ML-PBEsol predicts that orthorhombic SrYSc4Ga2Si2S2 (space group #59) has a V/N of 20 Å3/atom. ML-r²SCAN predicts that orthorhombic NbSnBi (space group #69) has a position of the lowest plasmon resonance of 17 eV. ML-r²SCAN predicts that rhombohedral CoNi3(PO4)6 (space group #146) has a m_e* (DOS) of 7 m₀. ML-r²SCAN predicts that monoclinic Mg3La2Ru2 (space group #12) has a maximum Drude plasma frequency of 3.1 eV. ML-r²SCAN gives cubic Mg3Zn3O (space group #227) a F_vib(100 K) of 37 meV/atom. ML-r²SCAN predicts that tetragonal Y4Rh3Zn (space group #119) has an elastic stiffness constant C12 of 72 GPa. ML-r2SCAN+U predicts that inverse spinel nickel aluminum oxide (space group #74) has an elastic stiffness constant C12 of 111 GPa. ML-r²SCAN gives amorphous W40Al29Ga22Zr9 (remark: a learned potential made the glass) a mean coordination number (MCN) of 12.